Throughout this document, values are a machine-learned model's estimates of what the named functional would produce, not calculations or measurements. Some random noise has been added.

When the Na interstitial at the boundary between SiGe(110) and a film of Nb3Au2 (relaxed from COD 1510447) (remark: an idealized interface) is treated with ML-predicted r2SCAN, the dopant segregation energy (best interface site relative to the semiconductor interior, negative if the interface is preferred) is about -1.1 eV.
Property: total binding energy (energy released on assembling the neutral cluster from isolated neutral defects); system: a cluster of three N substituted next to a vacancy in germanium; ML-predicted HSE06 value: about 5.0 eV.
Within ML-predicted r2SCAN, the work of adhesion (energy per area to part the interface into relaxed surfaces, leaving the impurity where the energy is lower) for a film of Os(0001) on β-gallia-type Ga2O3(100) with F at 8.5 atoms per nm² at the interface (remark: not checked against measurements) comes to 0.1 J/m².
Turning to the Bi(0001)/anti-rutile-type Ti2N(101) stack with 9.7e14 B atoms per square centimetre between the layers (remark: this method has passed no lab check, and failed one on pairs that react), the ML-predicted r2SCAN+rVV10 impurity-modified work of separation amounts to about 1.1 J/m².
Turning to Zn on a host lattice site in the interfacial region of Mo3Ge/Si(111) (remark: an idealized interface), the ML-predicted r2SCAN interfacial segregation energy amounts to about -1.7 eV.
For the relaxed adhesion energy (work per area to split the interface, minimized over which surface keeps the impurity) of a film of Pt(001) on ZnO(10-10) (wurtzite structure) with 3.6 atoms/nm² of S at the interface (remark: this method failed a lab check: a work of adhesion's change between two substrates), ML-predicted r2SCAN+rVV10 yields 0.8 J/m2.
Based on ML-predicted r2SCAN+rVV10, the interfacial work of separation for ilmenite-type MgTiO3(10-14) coated with TiN(001), with C at 0.12 monolayer coverage at the boundary (remark: this method failed a lab check: a work of adhesion's change between two substrates) is estimated at 1.3 J/m².
Applied to a monovacancy with three Sn and one As substituted in its first shell in germanium, ML-predicted HSE06 gives the total binding energy (neutral cluster relative to all its separate neutral parts, positive if bound) as 3.5 eV.
We report the ML-predicted HSE06 defect binding energy (pair and separate parts all uncharged, positive means bound) for AlAs (F-43m) containing one Mn atom in an interstitial position and substitutional P on the As site as nearest neighbours as 0.40 eV.
The short answer is that the ML-predicted HSE06 interstitial trapping energy (energy before capture minus energy after, neutral charge states throughout) for a cluster of one C substituted next to a vacancy in silicon after capturing Li at an interstitial site is 2.56 eV.
Estimated binding energy (separated minus paired, all defects neutral) for a complex of one Pd atom in place of a host W atom and a vacancy left by a missing Se atom at nearest-neighbour separation in monolayer WSe2 (ML-predicted HSE06): 1.5 eV.
For an interface holding Cl at 11.9 atoms per nm² between W(110) and X2 oxyorthosilicate-type Y2SiO5(-111) (remark: not checked against measurements), ML-predicted r2SCAN gives the relaxed interfacial work of separation as 0.5 J/m2.
As for Co(0001) bonded to α-cristobalite-type SiO2(101) with 7.3e14 atoms/cm² of N in between (remark: this method failed a lab check: a work of adhesion's change between two substrates), the relaxed work of separation (impurity left on the energetically preferred surface) with ML-predicted r2SCAN+rVV10 comes out at 0.2 J/m².
The ML-predicted r2SCAN prediction for the segregation energy per atom (most stable interface position minus a position inside the semiconductor) of one Sc atom in an interstitial position at the buried interface of Tl-covered Ge(110) (remark: an idealized interface) is -2.13 eV.
The predicted complex binding energy (sum of the two neutral formation energies minus that of the neutral pair) for an extra Ag atom between lattice sites with an extra C atom between lattice sites as its nearest neighbour in Si, using ML-predicted HSE06, is about 1.22 eV.
For one In atom in place of a host Te atom paired with an added Ni atom on top of the layer at nearest-neighbour distance in monolayer MoTe2, the binding energy (drop in energy from two distant neutral defects to one neutral pair) at the ML-predicted HSE06 level of theory is about 1.2 eV.
This section concerns a monovacancy with three Sn and one Zn substituted in its first shell in Ge, whose overall cluster binding energy (all species neutral, positive when more stable than the fully separated parts) in ML-predicted HSE06 is about 2.79 eV.
For a complex of the Zn-on-Ge substitution and Na on the Ge sublattice at nearest-neighbour separation in SiGe (remark: all defects neutral), we find the ML-predicted HSE06 pairwise binding energy to be 1.2 eV.
